Crystal  Space group  Theory  Energy width ΔE of the hyperbolic window [eV]
tetragonal Sr4NiGa3 intermetallic  P4/mmm  ML-DFT (r2SCAN)  0.000